Surrogate-model predictions

At the estimated r2SCAN+rVV10 level, CsCl-type TbZn(111) on cubic ScS(100) shows a work of separation of 1.58 J/m². According to estimated r2SCAN+rVV10, orthorhombic Si2N2O(110) on antiperovskite Sr3BiN(110) has a work of separation of 1.78 J/m². At the estimated r2SCAN+rVV10 level, P-3m1 BaMg2Bi2(0001) on P4/mmm Ca3BN3(110) shows a work of separation of 1.44 J/m². According to estimated r2SCAN+rVV10, α-BaCu2S2(100) on trigonal MgI2(0001) has a work of separation of 0.36 J/m². At the estimated r2SCAN+rVV10 level, cubic YIr2(111) on orthorhombic Na2PtO2(011) (remark: this method failed a lab check: work of separation) shows a work of separation of 1.4 J/m². At the estimated r2SCAN+rVV10 level, tetragonal AgAlSe2(101) on cubic CuI(110) shows a work of separation of 0.22 J/m². At the estimated r2SCAN+rVV10 level, hexagonal BaAg5(0001) on trigonal ZrS2(0001) (remark: this method failed a lab check: work of separation) shows a work of separation of 0.97 J/m². At the estimated r2SCAN+rVV10 level, tetragonal Mo5Ge3(101) on L12 CuAu3(111) shows a work of separation of 2.75 J/m².